This document contains no calculations or measurements, only machine-learned estimates of what each named method would give. Some random noise has been added.

This section concerns a Si-for-O substitution neighboring a Cl-for-O substitution in zinc oxide, whose association energy for neutral defects (isolated defects minus complex) in ML-estimated HSE06 is 0.98 eV.
We consider O-site Se adjacent to Zn in an interstitial position in ZrSiO4 (I41/amd), for which the ML-estimated HSE06 binding energy for neutral defects (energy cost of separating the pair) is 0.4 eV.
The E<sub>b</sub> (positive means attraction) for neutral pair from neutral constituents obtained with ML-estimated HSE06 for a complex of Nb at an interstitial site and Ni at an interstitial site (Nb<sub>i</sub>–Ni<sub>i</sub>) in GaSb is about 1.1 eV.
The pair binding energy (energy released on pairing) for neutral pair from neutral constituents that ML-estimated HSE06 assigns to the Nbᵢ–V_{W} complex in 2H-WSe₂ is 6.50 eV.
